AuGa contact to diamond(111) by ML-r²SCAN with HSE06 band edges (remark: this method failed a lab check) -> electron barrier 4.27 eV
Zr2Ni on diamond(110) by ML-r²SCAN with HSE06 band edges (remark: this method failed a lab check) -> electron barrier 4.36 eV